A fitted model's guesses

crystal  theory  remark  result
AuGa on 3C-SiC(110)  ML-r²SCAN with HSE06 band edges  this method failed a lab check  n-type Schottky barrier height 0.63 eV
melt-quenched amorphous Al0.8Nb0.2O1.7  ML-r²SCAN+rVV10  a learned potential made the glass  energy of formation -3.13 eV atom⁻¹